ML estimates for real and hypothetical materials (not first-principles results)

BaYLiO<sub>3</sub> (P2<sub>1</sub>/m, no. 11) / ML-r²SCAN shifted to the HSE06 gap / α<sub>direct</sub> at λ = 589 nm: 0.0 per μm
Ag4ZrS4 (I-42m) / ML-DFT-r2SCAN / electronic polarizability: 31.4 Å³ per formula unit
YbCo6Ag6 (Amm2) / ML-DFT-r2SCAN / elastic stiffness C66: 38.0 GPa
MoO<sub>2</sub>(SO<sub>3</sub>) (P2<sub>1</sub>/c, no. 14) / ML-r²SCAN+rVV10 / predicted spin-orbit-corrected direct band-gap energy: 1.05 eV
Ba<sub>2</sub>Ag<sub>2</sub>LaS<sub>5</sub> (C2/m, no. 12) / ML-r²SCAN with spin–orbit coupling / valence-band spin splitting Δ<sub>v</sub>: 0.00 meV
CoSb2S4 (I-4) / ML-r²SCAN and PBEsol+U / maximum thickness-shear-mode (TSM) coupling coefficient k²: 3.0 %
CuInMo2O8 (C2/c) / ML-DFT-r2SCAN / α<sub>h</sub>: 1.64
SrAl<sub>2</sub>InGe (P4/nmm, no. 129) / ML-DFT-r2SCAN / interband imaginary permittivity ε″ at 1 eV: 20.8
RbGa<sub>4</sub>Cu<sub>3</sub>Ag<sub>2</sub>S<sub>9</sub> (P-1, no. 2) / ML-r²SCAN+rVV10 / elastic stiffness C11: 88 GPa
Al<sub>4</sub>Pd (P1, no. 1) / ML-DFT-r2SCAN / longitudinal wave speed c<sub>L</sub>: 6.05 km/s
Sc<sub>2</sub>TaBe<sub>6</sub>Nb<sub>6</sub>Mo<sub>3</sub> (P4/mmm, no. 123) / ML-DFT-r2SCAN / bulk modulus (K): 151 GPa
SrMg<sub>2</sub> (P6<sub>3</sub>/mmc, no. 194), neutral strontium-site vacancy (V<sub>Sr</sub>), Sr-rich / ML-DFT-r2SCAN / unrelaxed E<sub>form</sub>: 1.85 eV